Read every value below as a machine-learned estimate of what the stated method would give, not as a calculation or measurement. Some random noise has been added.

For the (In<sub>Al</sub> + Cr<sub>i</sub>) complex in rhombohedral perovskite AlLaO<sub>3</sub>, the pairing energy (neutral defects, positive means attraction) at the estimated HSE level of theory is 0.6 eV.
The estimated HSE binding energy for neutral defects (energy cost of separating the pair) for a vacancy of Ga next to Se on Sb's site in zinc-blende GaSb (F-43m) is about 1.4 eV.
With the estimated HSE functional, the binding energy for neutral defects (isolated defects minus complex) for a Ba-for-Cd substitution adjacent to a Sb-for-Cd substitution (BaCd–SbCd) in zinc-blende CdTe (F-43m) works out to 0.65 eV.
Applied to a film of Fe(110) on Al-terminated LiAlO$_{2}$(101) with 1.2e15 O atoms per square centimetre at the interface (remark: this method failed a lab check: a work of adhesion's change between two substrates), estimated r2SCAN+rVV10 gives the relaxed separation work as 0.7 J m-2.
We consider a layer of Co(0001) on a substrate of YOF(0001) with 10.7 atoms/nm² of F sandwiched between them (remark: not checked against measurements), for which the estimated r²SCAN relaxed adhesion energy (work per area to split the interface, minimized over which surface keeps the impurity) is about 0.37 J m-2.
In the estimated HSE description of the Re–vacancy pair in diamond-cubic germanium (#227), the binding energy of the complex for neutral pair from neutral constituents (positive if bound) is about 1.7 eV.
The estimated r2SCAN+rVV10 number for the relaxed work of separation (impurity left on the energetically preferred surface) of W(110) on WC-terminated W$_{2}$C(110) with 2.5 atoms/nm² of N trapped beneath the film (remark: this method has passed no lab check, and failed one on pairs that react) is about 4.64 J m-2.
Within the estimated HSE approximation, the binding energy of the complex (positive means attraction) for neutral defects for a vacancy–silicon defect pair (Vac<sub>Te</sub>–Si<sub>Te</sub>) in CdTe takes the value 1.9 eV.
In the case of an interface between YGa$_{6}$ (relaxed from COD 1523759) and Si(111) containing substitutional Bi (remark: an idealized interface), the interfacial segregation energy (energy at the preferred interface site, taking the semiconductor interior as zero) from estimated r²SCAN is about -1.0 eV.
The entry for the Be-on-Si substitution at the boundary between Si(111) and a film of PdCu$_{3}$ (relaxed from COD 5910109) (remark: an idealized interface) records the estimated r²SCAN segregation energy per atom (most stable interface position minus a position inside the semiconductor) as about -1.62 eV.
Going by estimated r²SCAN, the segregation energy (negative when the best interface site is more stable than a site inside the semiconductor) for V$_{3}$Si on Ge(110) with a single C interstitial at the interface (remark: an idealized interface) should be -2.43 eV.
